Estimates for ideal, clean interfaces

ML-r2SCAN+rVV10 gives titanium disilicide (010) (Cmcm) deposited on ScNi2(111) (Fd-3m) an ideal work of separation (W_sep) of 4.2 J/m^2.
ML-r2SCAN+rVV10 gives Ba3P2O8(0001) (R-3m) deposited on cadmium diarsenide (110) (I4_122) an ideal work of separation (W_sep) of 0.7 J/m^2.